Machine-learning estimates, not calculations

According to ML-estimated r2SCAN+rVV10, a cubic Nb3Au(111)/monoclinic NbTe2(20-1) junction has an interfacial work of separation of 2.41 J m-2.
At the ML-estimated r2SCAN+rVV10 level, Fm-3m MgO(100) on R-3m NaN3(11-20) shows an interfacial work of separation of 0.51 J m-2.
According to ML-estimated r2SCAN+rVV10, a cubic LaTe(100)/cubic ZrCoBi(110) junction (remark: this method failed a lab check: work of separation) has an interfacial work of separation of 1.29 J m-2.
At the ML-estimated r2SCAN+rVV10 level, Fm-3m Co2FeAl(110) on P63mc MoN(11-20) shows an interfacial work of separation of 3.29 J m-2.
At the ML-estimated r2SCAN+rVV10 level, an orthorhombic VB(010)/hexagonal Ti2InN(0001) junction shows an interfacial work of separation of 5.49 J m-2.
At the ML-estimated r2SCAN+rVV10 level, a hexagonal SrIn2P2(10-10)/tetragonal AlInAs2(100) [zincblende (110)] junction shows an interfacial work of separation of 0.89 J m-2.
At the ML-estimated r2SCAN+rVV10 level, a cubic ScPt(110)/cubic ZnSe(110) junction (remark: this method failed a lab check: work of separation) shows an interfacial work of separation of 1.4 J m-2.
According to ML-estimated r2SCAN+rVV10, P-3m1 BaMg2P2(0001) on I4/mcm TlInTe2(100) has an interfacial work of separation of 0.45 J m-2.
At the ML-estimated r2SCAN+rVV10 level, an orthorhombic MoP2(021)/cubic DyH2(111) junction shows an interfacial work of separation of 2.06 J m-2.
According to ML-estimated r2SCAN+rVV10, Immm V3B4(001) on Fm-3m RbCl(100) (remark: this method failed a lab check: work of separation) has an interfacial work of separation of 0.47 J m-2.
According to ML-estimated r2SCAN+rVV10, a cubic ZrC(100)/tetragonal Ta2B(101) junction has an interfacial work of separation of 3.32 J m-2.
At the ML-estimated r2SCAN+rVV10 level, P4/mmm MnAl(001) on Fm-3m NbN(100) shows an interfacial work of separation of 2.89 J m-2.
At the ML-estimated r2SCAN+rVV10 level, a tetragonal MoO2(100)/tetragonal Mo5Si3(101) junction shows an interfacial work of separation of 2.99 J m-2.
According to ML-estimated r2SCAN+rVV10, a cubic YZn(100)/hexagonal Tm(10-11) junction has an interfacial work of separation of 2.59 J m-2.
According to ML-estimated r2SCAN+rVV10, Pm-3m TbZn(100) on Pm-3m YPd3(100) has an interfacial work of separation of 3.81 J m-2.
According to ML-estimated r2SCAN+rVV10, a cubic TbHg(110)/tetragonal GeO2(100) junction (remark: this method failed a lab check: work of separation) has an interfacial work of separation of 3.18 J m-2.